| compound | functional | remark | result |
|---|---|---|---|
| Ag3Nb–amorphous HfO2 interface | ML-r²SCAN | a learned potential made the glass | rigid work of separation 0.7 J m-2 |
| Ta(110)/Si2N2O(110) (sinoite type) interface | ML-r²SCAN+rVV10 with HSE06 band edges | - | electron injection barrier 3.6 eV |